Surrogate-model predictions

- Sc5Ge3(10-10) [P63/mcm]/strontium metaniobate (011) [P21/c] interface: ML-estimated r2SCAN+rVV10 (remark: this method failed a lab check: work of separation) work of separation W_sep 2.02 J m⁻²
- ZrIr3(111) [Pm-3m]/Ti2GaC(0001) [P63/mmc] interface: ML-estimated r2SCAN+rVV10 work of separation W_sep 5.52 J m⁻²